| Formula | Theory | Remark | Result |
|---|---|---|---|
| In0.9375Al0.0625As/AlSb on Al0.9375Ga0.0625Sb(001) | ML-HSE06+SOC | this method failed a lab check | valence band lineup (In0.9375Al0.0625As measured from AlSb) -0.12 eV |
| interface of β-Al0.75In0.5Ga0.75O3 with β-(In0.25Ga0.75)2O3 on β-Ga2O3(001) | an ML model of a dielectric-dependent hybrid+SOC | this method failed a lab check | conduction band lineup (β-In0.5Ga1.5O3 measured from β-Al0.75In0.5Ga0.75O3) -0.37 eV |